Compound	Method	Remark	Young's modulus [GPa]
amorphous Ba16Al13.9Si11.1O59	ML-r2SCAN+rVV10	a learned potential made the glass	59
amorphous Al65Cu35 oxide	ML-r2SCAN+rVV10	a learned potential made the glass	129
amorphous FeTaBP (atomic ratio Fe:Ta:B:P = 69:4:12:15)	ML-r²SCAN	a learned potential made the glass; the modulus is about 15% above a fully relaxed glass's	161
amorphous Si20.3Mg12.8Ti4.5O62.4	ML-r2SCAN+rVV10	a learned potential made the glass	88
amorphous AlN (atomic ratio Al:N = 79:21, density 2.377 g/cm³)	ML-r2SCAN+rVV10	a learned potential made the glass	131
amorphous Si32H30N24O14 at 2.982 g/cm³	ML-r2SCAN+rVV10	a learned potential made the glass	206
amorphous GeTeS (atomic ratio Ge:Te:S = 19:28:53)	ML-r2SCAN+rVV10	a learned potential made the glass	16
amorphous Mg20.8Al15.9B7.5O55.8	ML-r2SCAN+rVV10	a learned potential made the glass	117
amorphous GeSbSe (atomic ratio Ge:Sb:Se = 42:25:33)	ML-r2SCAN+rVV10	a learned potential made the glass	36
amorphous AsSbSe (atomic ratio As:Sb:Se = 32:6:62)	ML-r2SCAN+rVV10	a learned potential made the glass	15
amorphous Bi25.2Al14.8O60	ML-r2SCAN+rVV10	a learned potential made the glass	61
amorphous Te18.4Ge9.4Zn8.3O63.9	ML-r2SCAN+rVV10	a learned potential made the glass	52
amorphous Si66Al17Sr9Li8 oxide	ML-r2SCAN+rVV10	a learned potential made the glass	69
amorphous Si17.5Al16.8Ge4.7O43.9N17.1	ML-r2SCAN+rVV10	a learned potential made the glass	138
amorphous Si40Ge33Ta27 oxide	ML-r2SCAN+rVV10	a learned potential made the glass	63
amorphous Al22.2Hf9.6Zr5.2O63	ML-r2SCAN+rVV10	a learned potential made the glass	152
amorphous B36.1Sr7.9O43.6N12.3	ML-r2SCAN+rVV10	a learned potential made the glass	56
amorphous FeCoBC (atomic ratio Fe:Co:B:C = 59:15:19:7)	ML-r²SCAN	a learned potential made the glass; the modulus is about 15% above a fully relaxed glass's	185
amorphous SiC1.941 (density 2.359 g/cm³)	ML-r2SCAN+rVV10	a learned potential made the glass	194
amorphous AlSiCN (atomic ratio Al:Si:C:N = 33:21:6:40, density 2.467 g/cm³)	ML-r2SCAN+rVV10	a learned potential made the glass	232
amorphous Fe35Ni24Al22Zr19	ML-r²SCAN	a learned potential made the glass; the modulus is about 15% above a fully relaxed glass's	116
amorphous Ge10Sb8Se82	ML-r2SCAN+rVV10	a learned potential made the glass	14
amorphous La77Ti23 oxide	ML-r2SCAN+rVV10	a learned potential made the glass	85
amorphous Hf18.7Al12.7Mg6O62.5	ML-r2SCAN+rVV10	a learned potential made the glass	149
amorphous SbH (atomic ratio Sb:H = 64:36, density 2.272 g/cm³)	ML-r2SCAN+rVV10	a learned potential made the glass	50
amorphous Ga23.8In14.9Zn1.6O59.7	ML-r2SCAN+rVV10	a learned potential made the glass	113
amorphous Hf59Ba41 oxynitride with 14% N	ML-r2SCAN+rVV10	a learned potential made the glass	76
amorphous PbTi (atomic ratio Pb:Ti = 62:38)	ML-r²SCAN	a learned potential made the glass; the modulus is about 15% above a fully relaxed glass's	43
amorphous FeMnCuB (atomic ratio Fe:Mn:Cu:B = 53:28:3:16)	ML-r²SCAN	a learned potential made the glass; the modulus is about 15% above a fully relaxed glass's	147
amorphous Zr15.3Ti14.9Al3.7O66	ML-r2SCAN+rVV10	a learned potential made the glass	133
amorphous Si75Al25 oxynitride with 66% N	ML-r2SCAN+rVV10	a learned potential made the glass	200
amorphous In2SbTe7	ML-r2SCAN+rVV10	a learned potential made the glass	23